# Values estimated by a neural network for materials that may not exist

## IrSi (F-43m)
ML-HSEsol results
remark: without LO-TO splitting
maximum zone-center phonon frequency (no LO-TO splitting): 388 cm⁻¹

## orthorhombic GST-415 (Ge4SbTe5) (Immm)
ML-r2SCAN+rVV10 results
plasma frequency: 4.48 eV

## Cs2Li2TeS (Pmma)
ML-HSEsol results
predicted VBM–CBM gap: 3.03 eV

## monoclinic Sr5Al4Ga4WO20 (P2_1/c)
ML-HSE results
predicted VBM–CBM gap: 4.98 eV

## Ir(111)/Al-terminated Ta2AlC(0001) (211 MAX type) interface
ML-r2SCAN+rVV10 results
remark: this method failed a lab check
work of separation (WoS): 5.11 J m⁻²

## orthorhombic GdPS (Pnma), (001) surface plane
ML-r²SCAN results
valence band maximum below the vacuum level: 5.65 eV

## triclinic Au5LaO4 (P1)
ML-r²SCAN results
ΔH_f: -0.94 eV atom⁻¹

## Nb3In/InGaP2(001) Schottky junction
ML-r²SCAN results
interface energy E_int: -0.13 J m⁻²

## monoclinic CsKHfSe3 (C2/c)
ML-r2SCAN+rVV10 results
electron effective mass: 1.21 m0

## hexagonal Zr4AlN3 (P-62m)
ML-GGA-PBEsol results
ρ(300 K): 45.3 μΩ-cm

## gallium in copper at 900 K
ML-r²SCAN results
Gibbs free energy of grain boundary segregation: -0.22 eV

## As2Te3(001)/CaMg2Bi2(0001) junction
ML-r2SCAN+rVV10 results
remark: this method failed a lab check
work of interfacial separation: 0.52 J m⁻²

## CdZn4Te4Se (Imm2), N on Se's site
ML-r2SCAN+rVV10 with HSE06 band edges results
remark: further charges may be stable
E(0/1-) - E_VBM: 0.03 eV

## monoclinic indium monoselenide (InSe) (C2/m), point defect F_Se
ML-r2SCAN+rVV10 with HSE06 band edges results
remark: further charges may be stable
E(1+/0) - E_VBM: 1.33 eV

## Ca4AsTeS2 (Imma)
ML-r2SCAN+rVV10 results
plasma frequency: 2.21 eV

## orthorhombic La2MgCr3 (Fmmm)
ML-r²SCAN results
plasma frequency: 2.20 eV